Neural-network predictions for real and hypothetical materials (not calculations).

| formula | symmetry | case | functional | remark | result |
|---|---|---|---|---|---|
| triclinic Li2W2O7 | P-1 | - | ML-r2SCAN+U | - | valence-band hole effective mass 7.5 m₀ |
| Sc2Si4O11 | C2/c | N on O's site, in the growth that favours it most | ML-r2SCAN with HSE06 band edges | further charges may be stable | defect formation energy E^f for a mid-gap Fermi level 1.68 eV |
| chlorine in silver at 550 K | - | - | ML-r²SCAN | - | ΔG_seg at grain boundaries -0.50 eV |
| amorphous Hf96Nb4 oxide | - | - | ML-r²SCAN | a learned potential made the glass | total dielectric constant (electronic + ionic) 19.6 |